At the ML-r2SCAN+rVV10 level, HgTl2GeSe4 (#121) shows a K_0 of 30.7 GPa.
According to ML-r2SCAN with HSE06 band edges, substitutional manganese on the silicon site (Mn_{Si}) in silicon nitride (#159) (remark: further charges may be stable) has a (0/-) defect level above the top of the valence band of 2.21 eV.
At the ML-r2SCAN level, C3O6Cl2 (#167) (remark: without LO-TO splitting) shows a highest Γ-point phonon frequency of 1661 1/cm.
At the ML-r2SCAN level, the (100) surface of ThC (C2/m) shows a workfunction of 2.80 eV.
According to ML-r2SCAN+rVV10, a-BScSiOx (B:Sc:Si = 76:12:12) (remark: a learned potential made the glass) has a tensile modulus of 41.5 GPa.
At the ML model of a learned potential level, a-Ga–As–Se–S (4 at.% Ga, 7 at.% As, 63 at.% Se and 26 at.% S) shows a density (d) of 3.62 g/cm^3.
According to ML-HSE06, substitutional aluminum on the germanium site (Al_{Ge}) in Ge7Si25 (#1) (remark: further charges may be stable) has a (+/0) defect level above the top of the valence band of 0.01 eV.
According to ML-DD-RSH-CAM, W on Nb's site in Ag3NbS4 (P-43m) (remark: further charges may be stable) has a (+/0) defect level above the top of the valence band of 1.50 eV.